Rough figures, taken from calculations and perturbed at random

{"formula": "Cu2O", "sg": "Pn-3m", "case": "B migration by the interstitial mechanism, cuprite, charge +1", "xc": "approximate r2SCAN", "remark": "The r2SCAN search in the smaller supercell gave a path whose top lies 0.4 eV above this path's highest saddle in that same cell; At the lowest form or the saddle a carrier is only weakly bound, and spreads over much of the supercell; The lowest form's or the saddle's largest moves, in the smaller cell and then in HSE06, add up to over 0.8 Å, so HSE06's value is less sure", "hopping barrier for long-range diffusion (in all three dimensions) [eV]": 1.41}
{"formula": "ZrO2", "sg": "P21/c", "case": "vacancy-mediated fluorine diffusion, monoclinic, on O's site, paired with a vacancy of O, charge +3", "xc": "approximate HSE06", "remark": "The guest and the vacancy have formal charges of one sign, so they may repel, and be kept together only by the definition", "activation energy for migration (within the (1 0 0) plane) [eV]": 1.31}
{"formula": "HfSiO4", "sg": "I41/amd", "case": "O vacancy", "xc": "approximate HSE06", "transition level above valence band (+2/0) [eV]": 3.25}
{"formula": "bcc Mo", "case": "interstitially diffusing He", "xc": "approximate r2SCAN", "migration barrier (in all three dimensions) [eV]": 0.26}
{"formula": "α-quartz SiO2", "case": "nearest-neighbor pair of a F atom at an interstitial site and a N atom occupying an O site", "xc": "approximate HSE06", "remark": "N_O–F_i can rearrange into a lower defect; F_i can rearrange into a lower defect", "fixed-charge binding energy (q = 0) [eV]": 2.89}
{"formula": "w-AlN", "case": "Ge on Al's site next to Zn on Al's site", "xc": "approximate HSE06", "0/-2 ionization level above the VBM [eV]": 5.43}
{"formula": "MgO", "sg": "Fm-3m", "case": "complex of an extra H atom between lattice sites and one Al atom in place of a host Mg atom at nearest-neighbour separation", "xc": "approximate HSE06", "binding energy of the complex formed via Al_Mg(+1) + H_i(-1) → Al_Mg–H_i(0) [eV]": 0.77}
{"formula": "4H-SiC", "case": "B on the C sublattice adjacent to a single Si vacancy", "xc": "approximate HSE06", "remark": "B_C–v_Si(-1) can rearrange into a lower defect; B_C–v_Si can rearrange into a lower defect; v_Si can rearrange into a lower defect", "binding energy (positive if they attract) (B_C(-1) + v_Si(0) → B_C–v_Si(-1)) [eV]": 0.86}
{"formula": "β-Ga2O3", "case": "Fe_Ga-Mg_Ga complex", "xc": "approximate HSE06", "reaction energy gain for Fe_Ga(0) + Mg_Ga(-1) → Fe_Ga–Mg_Ga(-1) [eV]": 0.33}
{"formula": "Hf0.5Zr0.5O2 in hafnia's polar orthorhombic form, with Hf and Zr in alternate (001) planes", "case": "Ga occupying one Hf site in the first coordination shell of N occupying one O site", "xc": "approximate HSE06", "binding energy in the neutral charge state [eV]": 1.79}
{"formula": "Si3N4", "case": "interstitial Mg atom with charge +2, β-phase", "xc": "approximate HSE06", "energy barrier for diffusion (excluding formation) (along [0 0 1]) [eV]": 0.13}
{"formula": "baddeleyite-type HfO2", "case": "nearest-neighbor pair of a F_i interstitial and Sr replacing a Hf atom", "xc": "approximate HSE06", "remark": "Sr_Hf–F_i(-1) can rearrange into a lower defect; the host may rearrange around Sr_Hf–F_i(-1); Sr_Hf–F_i can rearrange into a lower defect; the host may rearrange around Sr_Hf(0); F_i can rearrange into a lower defect", "stabilization energy of the pair in Sr_Hf(0) + F_i(-1) → Sr_Hf–F_i(-1) [eV]": 2.64}